Calculated results with some random noise added

With approximate HSE06, we obtain for the Sb_Si-Zn_Si pair in silicon a binding energy of the -1 complex of 1.2 eV.
Calculations on the 1NN complex of the H interstitial with substitutional Y on the Zr site in monoclinic ZrO2 with approximate HSE06 yield a binding energy (positive if they attract) (Y_Zr(-1) + H_i(+1) → Y_Zr–H_i(0)) of 0.26 eV.
With approximate HSE06, we obtain for nitrogen substituting for oxygen next to an antimony atom occupying a tin site in cassiterite (SnO2) (remark: N_O–Sb_Sn(+6) may not be converged; the host may rearrange around N_O–Sb_Sn(+6); N_O(+5) can rearrange into a lower defect; N_O(+5) may not be converged; the host may rearrange around N_O(+5)) a binding energy for N_O(+5) + Sb_Sn(+1) → N_O–Sb_Sn(+6) of -0.94 eV.
With approximate HSE06, we obtain for the first-neighbour pair formed by La on the Hf sublattice and substitutional Sn on the Hf site in monoclinic HfO2 a 0/-1 thermodynamic level (from VBM) of 1.08 eV.
Calculations on Be on Si's site next to Be on Si's site in 4H-SiC with approximate HSE06 (remark: Be_Si–Be_Si can rearrange into a lower defect) yield an energy of the -2/-3 transition above the valence band top of 1.39 eV.
Calculations on an arsenic atom occupying a nitrogen site next to indium at a gallium site in alpha-GaN with approximate HSE06 yield a binding energy for all-neutral constituents of 0.05 eV.
With approximate r2SCAN, we obtain for interstitially diffusing Zn in charge state +2 in GaAs in F-43m (zinc-blende) a migration barrier (in all three dimensions) of 0.07 eV.
Calculations on O on N moving with a neighbouring V_N carrying total charge +2 in β-Si3N4 with approximate r2SCAN (remark: At the highest saddle the closed shell isn't the lowest electronic state) yield a migration barrier (along [0 0 1]) of 5.41 eV.
With approximate HSE06, we obtain for sulfur hopping via vacancies in Y3Al5O12 in Ia-3d (garnet, on O's site, paired with a vacancy of O, charge +2) an energy barrier for diffusion (excluding formation) (in all three dimensions) of 2.33 eV.
With approximate HSE06, we obtain for He_i, q = 0 in bixbyite Sc2O3 an energy barrier for diffusion (excluding formation) (in all three dimensions) of 1.06 eV.
Calculations on the F_O substitutional defect immediately neighbouring the Si monovacancy in α-quartz SiO2 in P3221 with approximate HSE06 (remark: v_Si(-3) may not be converged) yield a fixed-charge binding energy (q = -2) of 5.7 eV.
Calculations on gallium substituting for aluminum paired with a silicon atom occupying an aluminum site in θ-Al2O3 in C2/m with approximate HSE06 yield a binding energy associated with Ga_Al(0) + Si_Al(+1) → Ga_Al–Si_Al(+1) of -0.26 eV.